The numbers that follow are not calculations or measurements: all are machine-learned estimates of what the specified method would give. Some random noise has been added.

With exchange and correlation described by ML-estimated DFT-r2SCAN, the impurity-modified work of separation for Bi(0001) on B-terminated HfB$_{2}$(0001) with 3/4 ML of Mn between them (remark: not checked against measurements) is about 1.23 J/m2.
For Sc at an interstitial site at the boundary between Si(110) and a film of Ta$_{3}$Sn (relaxed from COD 4123983) (remark: an idealized interface), we find the ML-estimated DFT-r2SCAN bulk-to-interface segregation energy to be about -2.65 eV.
Within the ML-estimated DFT-r2SCAN approximation, the interfacial segregation energy (energy at the preferred interface site, taking the semiconductor interior as zero) for the Nb interstitial sitting between the W$_{5}$Si$_{3}$ film and the Si(111) surface (remark: an idealized interface) takes the value -2.9 eV.
According to ML-estimated DFT-r2SCAN, the interfacial work of separation (both surfaces relaxed, impurity retained by the one that binds it more strongly) for Rh(111)/Li$_{2}$O(111) with an amount of Cl equivalent to 0.46 ML between film and substrate (remark: not checked against measurements) equals 0.3 J/m2.
The relaxed work of adhesion obtained with ML-estimated r²SCAN+rVV10 for Pt(001) on La$_{2}$SiO$_{5}$(100) with 2.9e14 atoms/cm² of F between them (remark: this method failed a lab check: a work of adhesion's change between two substrates) is 1.28 J/m2.
Within the ML-estimated r²SCAN+rVV10 approximation, the work of separation after relaxation for the interface between Fe(110) and Ni$_{2}$Si(210) containing Zr at an areal density of 3.2 nm^-2 (remark: this method has passed no lab check, and failed one on pairs that react) takes the value about 3.5 J/m2.
We consider an extra Cu atom between lattice sites at the interface of W on Si(110) (remark: an idealized interface), for which the ML-estimated DFT-r2SCAN minimum segregation energy (interface minus semiconductor interior, at the most favourable site) is -1.2 eV.
Estimated best-site segregation energy for interstitial Zr at the interface of Zn on Si(110) (remark: an idealized interface) (ML-estimated DFT-r2SCAN): about -2.3 eV.
At the ML-estimated DFT-HSE06 level, the pair binding energy for neutral pair from neutral constituents (positive if bound) for the (Ag_Hf + Zr_i) complex in hafnium oxide (HfO2) (Pca21) is 9.06 eV.
In the case of the complex formed by interstitial chromium and germanium on the cadmium site (Cr_i–Ge_Cd) in CdTe, the pair binding energy (neutral pair from neutral constituents, energy released on pairing) from ML-estimated DFT-HSE06 is 1.4 eV.
Note on the B_i defect at the interface between Gd$_{3}$Si$_{5}$ and Ge(100) (remark: an idealized interface): interface segregation energy with ML-estimated DFT-r2SCAN is -2.9 eV.
Density functional theory with ML-estimated r²SCAN+rVV10 puts the work of adhesion (energy per area to part the interface into relaxed surfaces, leaving the impurity where the energy is lower) for the Bi(0001)/WO$_{3}$(001) interface with 12.0 atoms/nm² of S (remark: this method failed a lab check: a work of adhesion's change between two substrates) at 0.55 J/m2.
The ML-estimated DFT-r2SCAN prediction for the best-site segregation energy (interface minus semiconductor interior) of a single C interstitial sitting between the Ti$_{3}$Ga (relaxed from COD 1523233) film and the Si(111) surface (remark: an idealized interface) is about -3.14 eV.
ML-estimated DFT-r2SCAN predicts the segregation energy for YGe on Si(111) with the As_Si substitutional defect at the interface (remark: an idealized interface) to be about -1.20 eV.
The ML-estimated DFT-HSE06 prediction for the binding energy of the complex for neutral pair from neutral constituents (> 0 is attractive) of the Fe–Zn complex (Fe_Ge–Zn_i) in diamond-cubic germanium (No. 227) is about 2.0 eV.
For a defect pair of tellurium incorporated on the oxygen sublattice and vanadium in an interstitial position in rock-salt MgO, the binding energy of the complex (neutral pair from neutral constituents, positive = bound) at the ML-estimated DFT-HSE06 level of theory is about 1.47 eV.
The ML-estimated DFT-r2SCAN functional places the interfacial dopant segregation energy for an extra H atom between lattice sites at the interface that Si(110) forms with Nb$_{3}$Sn (remark: an idealized interface) at -1.5 eV.
With the ML-estimated DFT-HSE06 functional, the pair binding energy for neutral defects (energy released on pairing) for the C-Al pair (C_Ge–Al_Ge) in diamond-cubic Ge works out to 0.70 eV.
